# A fitted model's guesses for materials that may not exist

Cs3C2IBr12 [I41/amd] by ML-r²SCAN+rVV10 -> mean electron mass 1.39 m_e
Sn2CO2 [P-1] by ML-r²SCAN+rVV10 -> predicted band gap 0.29 eV